Estimated by a model fitted to DFT

wurtzite beryllium oxide (No. 186), Hf diffusing interstitially, q = +2 / ML-predicted r2SCAN meta-GGA / migration barrier 2.18 eV
rock salt titanium carbide (No. 225), V(C)-mediated Ge(C) diffusion / estimated r2SCAN meta-GGA / migration barrier 4.81 eV